Machine-learning estimates, not calculations

## o-hafnium(IV) oxide (Pca21), Te_O–Zr_Hf pair
ML-HSE06 hybrid DFT results
remark: shallow levels aren't counted
transition level (+6/+4) below Ec: 5.29 eV

## C-type scandium sesquioxide, Si_Sc–K_i pair
ML-estimated HSE06 hybrid DFT results
pairing energy for Si_Sc⁻¹ + K_i⁺¹ ⇌ (Si_Sc-K_i)⁰ (energy released on pairing): 0.9 eV